Surrogate-model predictions (not simulated directly):

Fe4Co6Cu4RuPt (P4mm, No. 99) | ML-HSE06 | predicted band gap 0.00 eV
Sr2C2N2O3 (Cm, No. 8) | ML-HSE06 | predicted band gap 5.46 eV
GeS2 (I4/mcm, No. 140) | ML-GW (G0W0 from HSE06) | predicted band gap 3.23 eV
Cd2ZnO3 (Imm2, No. 44) | ML-GW (G0W0 from HSE06) | predicted band gap 1.59 eV
Ga2AsSe (P4/mmm, No. 123) | ML-HSE06 | predicted band gap 0.00 eV
BiCo3O8 (P2_1, No. 4) | ML-HSE06 | predicted band gap 2.06 eV
RbRuVO6 (C2/c) | ML-HSE06 | predicted band gap 1.63 eV
Rb2SnGeSe4 (I-42m) | ML-HSEsol | predicted band gap 2.25 eV